formula, symmetry, method, plasma frequency [eV]
MnMoWTi, F-43m, ML-DFT (r2SCAN), 5.4
Cu3AuBi, P21/m, ML-DFT (r2SCAN), 5.3
Hg4Zr5, P63/mcm, ML-DFT (r2SCAN), 2.4
SnAu3Pd12, P4/mmm, ML-DFT (r2SCAN), 4.5
IrInTi2Y, Pmm2, ML-DFT (r2SCAN), 2.3
Pt12In2Mg5La5, Immm, ML-DFT (r2SCAN), 3.1
ZnAu5Pt4, P4/mmm, ML-DFT (r2SCAN), 6.4
Y9Mg11Al3Zn3Ga6Pd2, I4/mmm, ML-DFT (r2SCAN), 2.4
Ga3Pt12Ge, P4/mmm, ML-DFT (r2SCAN), 3.0
SnInSb, P3m1, ML-r2SCAN+rVV10, 6.8
CuAcSi2, P21/m, ML-DFT (r2SCAN), 3.0
Fe2RuIr, P4/mmm, ML-DFT (r2SCAN), 3.9